an ML model of a dielectric-dependent hybrid+SOC gives β-AlIn0.5Ga0.5O3/β-Al0.75Ga1.25O3 on β-Ga2O3(−201) (remark: this method failed a lab check) a valence band discontinuity ΔE<sub>v</sub> (positive if higher in the first layer) of 0.3 eV.
ML-r2SCAN+rVV10 gives tetragonal Mo<sub>2</sub>N(001) on a monoclinic SrGeO<sub>3</sub>(10-1) substrate (remark: this method failed a lab check) an ideal work of separation of 1.2 J/m2.
ML-r2SCAN, quasi-harmonic to first order predicts that Pt<sub>2</sub>CrS<sub>6</sub> (No. 12) has a direction-averaged linear expansion coefficient α<sub>L</sub>(300 K) computed with the r2SCAN functional of 10 ppm/K.
ML-r2SCAN predicts that CaSnN2 (Pnma) has an effective mass of holes of 1.1 mₑ.
ML-r2SCAN predicts that Ti<sub>2</sub>Nb<sub>2</sub>BiSbO<sub>12</sub> (No. 9) (remark: without LO-TO splitting) has a top zone-centre optical mode of 884 cm⁻¹.
ML-r2SCAN predicts that the a-SiO<sub>2</sub>/a-HfO<sub>2</sub> heterostructure with a ternary oxide interlayer of 50 cation% Al and 50 cation% V (remark: a learned potential made the glass; this method failed a lab check; the HfO2 is largely crystalline) has a ΔV<sub>T</sub> of 0.03 V.
ML-r2SCAN predicts that amorphous 67.3In<sub>2</sub>O<sub>3</sub>·25Ta<sub>2</sub>O<sub>5</sub>·7.7GeO<sub>2</sub> (remark: a learned potential made the glass) has a dielectric constant κ (static) of 17.
ML-r2SCAN gives the Cd<sub>3</sub>Ga/a-Al<sub>2</sub>O<sub>3</sub> interface, with 4.5 interfacial O atoms per nm² (remark: a learned potential made the glass) an unrelaxed work of separation of 2.6 J/m2.
ML-r2SCAN gives the crystalline Nb<sub>3</sub>TaN<sub>4</sub>/a-Al<sub>2</sub>O<sub>3</sub> interface (remark: a learned potential made the glass; this method failed a lab check) an effective work function of 4.9 eV.
ML-r2SCAN gives ScIrPtGa (Pmmm) a plasma frequency of 5.7 eV.
ML-HSE06+SOC gives Sn<sub>0.0625</sub>Si<sub>0.9375</sub>/Ge<sub>0.4375</sub>Si<sub>0.5625</sub>, coherently strained to (001)-oriented Si<sub>0.75</sub>Ge<sub>0.25</sub> (remark: this method failed a lab check) a conduction band discontinuity ΔE<sub>c</sub> (positive if higher in the second layer) of 0.2 eV.
ML-r2SCAN with HSE06 band edges predicts that Rh2Sn on c-BN(110) (remark: this method failed a lab check) has an n-type barrier height of 2.9 eV.
ML-r2SCAN+rVV10 predicts that single-layer SnSe in contact with Co(10-10) has an unrelaxed work of separation W<sub>sep</sub> of 2.6 J/m2.
ML-r2SCAN+rVV10 predicts that tetragonal WSi<sub>2</sub>(101) on a monoclinic ScNbO<sub>4</sub>(010) substrate (remark: this method failed a lab check) has an ideal work of separation of 1.0 J/m2.
ML-r2SCAN+rVV10 with HSE06 band edges gives Ir(001) on top of KTaO<sub>3</sub>(110) an n-type barrier height of 0.2 eV.
ML-r2SCAN+rVV10 with HSE06 band edges predicts that I-43d Bi4Ge3O12(100) on P-4m2 Ga2AsP(100) [zincblende (110)] has a valence band discontinuity ΔE<sub>v</sub> (positive if higher in the film) of -2.3 eV.